According to ML-RPBE, B1 N3 Sc1 Ti3 (100) (space group No. 221) has a ΔE_H (RPBE) of -0.29 eV.
At the ML model of the study of adsorption in HSE06+D4 (starting from r2SCAN's structures) level, the (100) surface of Ge3Si (space group I-42d) shows an oxygen adsorption energy E_ads at the HSE06-D4 level of -0.87 eV.
At the ML-RPBE level, the (010) surface of CaInGa6 (space group Pmm2) shows a ΔE_N (RPBE) of 0.30 eV.
At the ML model of the study of adsorption in HSE06 (starting from r2SCAN's structures) level, Nb2 O8 Ti1 Zn1 (101) (space group No. 3) shows an E_ads(H) from HSE06 of -0.05 eV.
According to ML-RPBE, As1 Ce1 N1 Ru1 (001) (space group No. 129) has a ΔE_H (RPBE) of 0.02 eV.
According to ML-r²SCAN, ordered Si0.5Sn0.5O2 (100) (space group No. 65) has an energy of sulfur adsorption with the regularized-restored SCAN (r²SCAN) functional of 0.46 eV.
At the ML-RPBE level, Hg1 Li1 Se1 (110) (space group No. 36) shows a ΔE_S (RPBE) of 0.38 eV.
At the ML model of the study of adsorption in HSE06+D4 (starting from r2SCAN's structures) level, Se2 Si1 (100) (space group No. 5) shows a nitrogen adsorption energy E_ads at the HSE06-D4 level of 1.68 eV.
According to ML-RPBE, N1 Rb1 Ti3 (100) (space group No. 221) has a ΔE_N (RPBE) of -3.12 eV.
At the ML-RPBE level, Ni3 Sn1 (001) (space group No. 59) shows a RPBE-calculated adsorption energy E_ads for OH of 0.43 eV.
According to ML-RPBE, Ca1 Cu3 La1 Si1 (151) (space group No. 65) has a ΔE_C (RPBE) of 2.38 eV.
According to ML-RPBE, N1 Rh1 (10-12) (space group No. 194) has a ΔE_O (RPBE) of 0.58 eV.
According to ML-RPBE, Nb1 Rh1 Sb1 (100) (space group No. 216) has a ΔE_C (RPBE) of 2.76 eV.
At the ML model of the study of adsorption in HSE06 (starting from r2SCAN+rVV10's structures) level, Ni8 Si2 Zn1 (123) (space group No. 71) shows an energy of adsorption of CO from the Heyd–Scuseria–Ernzerhof (HSE06) functional of -2.10 eV.
According to an ML model of the study of adsorption in HSE06 (starting from r2SCAN's structures), B1 Nb3 (321) (space group No. 223) has an E_ads(O) from HSE06 of -2.76 eV.
According to an ML model of the study of adsorption in HSE06 (starting from r2SCAN's structures), Ag1 Ga3 Y3 (11-2) (space group No. 12) has an E_ads(S) from HSE06 of -2.96 eV.